## Ca2CuZn2P3 in P63/mmc, Co on Zn's site, in the growth that favours it most
ML-r²SCAN with HSE06 band edges results
remark: further charges may be stable
formation energy at the VBM for charge state +1: 0.8 eV

## Ge<sub>3</sub>Ir<sub>2</sub>S<sub>3</sub> in R-3, H interstitial (H<sub>i</sub>), in the growth limit that most favours this defect
ML-r²SCAN with HSE06 band edges results
remark: further charges may be stable
formation energy at the VBM for charge state +1: 1.2 eV